These calculated values have been blurred a little, so none is exact.

Modelling Ti migration by the interstitial mechanism in ZnSe (F-43m, zinc-blende, charge +1, unpaired electrons: 3) (remark: The search reached its limit of time before it had tried every likely hop, so a lower path is likelier than usual; If the spin changes on the way, to 1 unpaired electrons, the barrier in r2SCAN could be as low as 1.28 eV) with approximate HSE06, one finds that the migration barrier (in all three dimensions) is about 1.9 eV.
Method: approximate r²SCAN+rVV10 with HSE06 band edges; property: electron barrier from the lower sheet into the upper; structure: monolayer WTe2 stacked on monolayer MoSe2; value: about 0.4 eV.
In the approximate PBE0 description of Mg on Hf's site next to Mg on Hf's site in monoclinic HfO2 (P21/c), the binding energy (positive if they attract) (Mg_Hf(-2) + Mg_Hf(0) → Mg_Hf–Mg_Hf(-2)) is about 0.7 eV.
Approximate r2SCAN puts the upper bound on the migration barrier (in all three dimensions) for Ru(i) diffusion in wurtzite BeO (P6_3mc, q = +1, unpaired electrons: 1) at about 1.1 eV.
The binding energy (positive if they attract) (In_Ga(0) + Mg_Ga(-1) → In_Ga–Mg_Ga(-1)) for indium replacing gallium adjacent to magnesium replacing gallium in β-Ga2O3, according to approximate HSE06, is -0.02 eV.
